Learned estimates of DFT results (not calculations)

Q: What does ML-r²SCAN give for Cd2Ga4O in C2/m?
A: The volume is 18.5 Å³/atom.

Q: What does ML-r2SCAN+rVV10 give for Bi5InTi3 in P6/mmm?
A: The volume is 26.6 Å³/atom.

Task: estimate the ML-HSE result for Mg4GeO6 in I-42d.
Answer: volume 11.9 Å³/atom

Q: What does ML-r2SCAN+rVV10 give for CdMg8Te12Zn3 in P1?
A: The volume is 31.9 Å³/atom.

Task: estimate the ML-r²SCAN result for Fe2MgPd12Ta in P-3m1.
Answer: volume 14.7 Å³/atom

Q: What does ML-r²SCAN give for Sr3Co3N5 in P-1?
A: The volume is 14.3 Å³/atom.

Task: estimate the ML-r²SCAN result for Ag3GeS8 in R-3.
Answer: volume 19.4 Å³/atom

Q: What does ML-r²SCAN give for ZrTa2C2 in Cm?
A: The volume is 13.7 Å³/atom.

Task: estimate the ML-r²SCAN result for C5Co2GaSc5 in P4/mmm.
Answer: volume 13.2 Å³/atom

Q: What does ML-r²SCAN give for NaPd2Te3 in R3m?
A: The volume is 26.7 Å³/atom.

Q: What does ML-r²SCAN give for Ba3Se5Ti in Fmmm?
A: The volume is 31.5 Å³/atom.

Task: estimate the ML-r²SCAN result for Sr2In3Al in Cm.
Answer: volume 28.3 Å³/atom

Task: estimate the ML-r²SCAN result for Cu18Ir2LaSn15 in P6422.
Answer: volume 17.4 Å³/atom

Q: What does ML-r²SCAN give for NaP4Ru6 in P-6m2?
A: The volume is 13.7 Å³/atom.

Q: What does ML-r²SCAN give for Rh4Si3 in P-31m?
A: The volume is 13.5 Å³/atom.

Task: estimate the ML-r2SCAN+D4 result for As4Se10 in Cc.
Answer: volume 30.9 Å³/atom

Q: What does ML-r2SCAN+rVV10 give for C14H20Cl4N2O4U in P-1?
A: The volume is 10.9 Å³/atom.

Task: estimate the ML-r²SCAN result for N4NaVW in Pm.
Answer: volume 14.2 Å³/atom

Q: What does ML-r²SCAN give for CuRh2Sn in P4/mmm?
A: The volume is 14.5 Å³/atom.

Q: What does ML-r²SCAN give for GeN2Si in P4/nmm?
A: The volume is 11.7 Å³/atom.

Task: estimate the ML-r²SCAN result for Au7Mg3Pd2Zn10 in Pm-3m.
Answer: volume 15.7 Å³/atom

Q: What does ML-GGA-PBEsol give for YIr2AlN in Cmcm?
A: The volume is 15.0 Å³/atom.

Q: What does ML-r²SCAN give for AlNbMoRh in C2/c?
A: The volume is 15.3 Å³/atom.

Q: What does ML-r2SCAN+rVV10 give for AlCu2Te4V in I-42m?
A: The volume is 27.2 Å³/atom.